Predictions of a model fitted to DFT for known or invented materials.

ML-r2SCAN run on melt-quenched amorphous Co42Fe9Nb9B40 (remark: a learned potential made the glass) finished: formation energy = -0.1 eV per atom
ML-r2SCAN+rVV10 run on melt-quenched amorphous 30.2La2O3·24.8Al2O3·45ZrO2 (remark: a learned potential made the glass) finished: formation energy = -3.6 eV per atom